Please note that all values here are machine-learned estimates of the indicated method's results, not actual calculations or measurements. Some random noise has been added.

The estimated HSE06 result for the binding energy (isolated defects minus complex) for neutral defects of a pair made of an arsenic-for-fluorine substitution and hafnium at an interstitial site in cubic calcium fluoride is 6.50 eV.
Checked the estimated r2SCAN bulk-to-interface segregation energy for one Ni atom in an interstitial position located at the SiGe(110)/Ir boundary (remark: an idealized interface) and got about -1.64 eV.
For the Au(001)/CaWO$_4$(001) interface with Cl at a coverage of 0.85 ML (remark: not checked against measurements), estimated r2SCAN gives the relaxed work of separation as 0.1 J m-2.
The estimated r²SCAN+rVV10 data give the work of separation for the Ta(110)/baddeleyite-structured HfO$_2$($\bar{1}$11) boundary decorated with F at a coverage of 1/3 ML (remark: this method failed a lab check: a work of adhesion's change between two substrates) as about 1.5 J m-2.
For an extra Mo atom on the monolayer and one Au atom adsorbed on the sheet on neighbouring sites in 1L WSe$_2$, the estimated HSE06 complex binding energy (sum of the two neutral formation energies minus that of the neutral pair) is about 2.5 eV.
For the association energy (neutral defects, energy released on pairing) for the (In_Zr–F_O) defect complex in monoclinic HfZrO4 (#7, chemically ordered alloy), the estimated HSE06 value is 5.22 eV.
Entry for Be on the Si sublattice where Mo$_2$C meets SiGe(100) (remark: an idealized interface): estimated r2SCAN best-site segregation energy = about -1.1 eV.
The estimated r2SCAN data give the interface segregation energy for the Mo_i defect located at the Si(100)/a-B$_{0.9}$Hf$_{0.1}$O$_{1.55}$ boundary (remark: an idealized interface; a learned potential made the glass) as 0.05 eV.
For the binding energy Eb (energy released on pairing) for neutral pair from neutral constituents for Ba on C's site next to interstitial Al in C (Fd-3m), the estimated HSE06 value is 4.1 eV.
Estimated HSE06 | a pair made of Sr at a substitutional site and Sn at a substitutional site in diamond-cubic germanium (Fd-3m) | binding energy (positive if they attract) (between neutral defects) | about 0.3 eV
If you need the interfacial work of separation (both surfaces relaxed, impurity retained by the one that binds it more strongly) for an overlayer of Ag(001) on quartz-structured SiO$_2$(0001) with 8.8 S atoms per square nanometre at the buried interface (remark: this method failed a lab check: a work of adhesion's change between two substrates), estimated r²SCAN+rVV10 gives 0.38 J m-2.
Property: pair binding energy (neutral defects, isolated defects minus complex); system: the complex formed by a bismuth atom occupying a silicon lattice site and a copper atom occupying a germanium lattice site in zinc blende Si₀.₅Ge₀.₅ (long-range-ordered alloy); estimated HSE06 value: about 1.79 eV.
In the estimated r2SCAN description of the NiAl(110)/Al-terminated Ti$_2$AlC(0001) interface after the addition of a sheet density of 4.5e14 O atoms per cm² (remark: not checked against measurements), the relaxed adhesion energy (work per area to split the interface, minimized over which surface keeps the impurity) is 2.0 J m-2.
